Machine-learning estimates for real and hypothetical materials (not calculations).

- AlNbMnO6 (space group P4_2nm): ML-r2SCAN+U (remark: without LO-TO splitting) highest zone-center phonon 840 cm-1
- SnSiS4 (space group P-42c): ML-r2SCAN+rVV10 (remark: without LO-TO splitting) highest zone-center phonon 560 cm-1
- IrPt2Se6 (space group C2/c): ML-r2SCAN+rVV10 (remark: without LO-TO splitting) highest zone-center phonon 253 cm-1
- Na4Ga3Sn3O12Cl (space group P-43n): ML-r²SCAN (remark: without LO-TO splitting) highest zone-center phonon 801 cm-1
- ScAlHfO5 (space group Cmc21): ML-r2SCAN+U (remark: without LO-TO splitting) highest zone-center phonon 835 cm-1
- YHgO4 (space group P2/c): ML-r²SCAN (remark: without LO-TO splitting) highest zone-center phonon 772 cm-1
- Cu2MnNiTe4 (space group I-42m): ML-r²SCAN (remark: without LO-TO splitting) highest zone-center phonon 218 cm-1
- Li3AlO3 (space group C222_1): ML-r²SCAN (remark: without LO-TO splitting) highest zone-center phonon 844 cm-1
- La3Co3BAs9N (space group P-1): ML-r²SCAN (remark: without LO-TO splitting) highest zone-center phonon 901 cm-1
- TaMn6Ge6 (space group P-1): ML-r²SCAN (remark: without LO-TO splitting) highest zone-center phonon 321 cm-1
- Zr2TiO6 (space group P2/c): ML-r²SCAN (remark: without LO-TO splitting) highest zone-center phonon 791 cm-1
- Ba2MnSO6 (space group Fm-3m): ML-r2SCAN+U (remark: without LO-TO splitting) highest zone-center phonon 789 cm-1
- Ba2SF2 (space group P-3m1): ML-r²SCAN (remark: without LO-TO splitting) highest zone-center phonon 262 cm-1
- MgZn4Sn (space group R3m): ML-r²SCAN (remark: without LO-TO splitting) highest zone-center phonon 227 cm-1
- NbTl2Cu5Te8 (space group Cm): ML-r2SCAN+rVV10 (remark: without LO-TO splitting) highest zone-center phonon 247 cm-1
- Ca4Be4C5N12 (space group P4_2/mmc): ML-r2SCANh (remark: without LO-TO splitting) highest zone-center phonon 2226 cm-1